Estimated by a model fitted to DFT

compound; method; remark; work of separation [J/m²]
CaTe(100)/RbAlF4(001); ML-estimated r2SCAN+rVV10; -; 0.14
CaNb2O6(100)/SrBiO3(011); ML-estimated r2SCAN+rVV10; -; 1.37
wurtzite CuI(11-20)/SbI3(10-11); ML-estimated r2SCAN+rVV10; -; 0.2
monoclinic MoO2(100)/MoN(11-20); ML-estimated r2SCAN+rVV10; -; 3.02
hexagonal ZnS(10-10) [4H polytype]/SrZnO2(100); ML-estimated r2SCAN+rVV10; -; 0.68
P63/mmc Ti3Al(10-10) on P63mc MgTe(10-10); ML-estimated r2SCAN+rVV10; this method failed a lab check: work of separation; 1.53
PbSe(100)/PtS(001); ML-estimated r2SCAN+rVV10; -; 0.32
V3Sb(110)/LaYO3(001); ML-estimated r2SCAN+rVV10; this method failed a lab check: work of separation; 2.45
P3121 IrGe4(0001) on P6/mmm MgB2(10-10); ML-estimated r2SCAN+rVV10; -; 2.68
cubic CuI(100)/AlSb(110); ML-estimated r2SCAN+rVV10; -; 0.42
CuZn(110)/MgSiN2(100) (β-NaFeO2 type) interface; ML-estimated r2SCAN+rVV10; this method failed its lab check; 1.64
SmRh(110)/K2PtCl6(110); ML-estimated r2SCAN+rVV10; this method failed a lab check: work of separation; 1.69